# Values estimated by a neural network (not first-principles results)

ML-r2SCAN with HSE06 band edges run on LaMg₂ScO₅ (R-3m, No. 166), oxygen vacancy defect (v_{O}) (remark: further charges may be stable) finished: trap level Et − Ev (+1/0) = 4.0 eV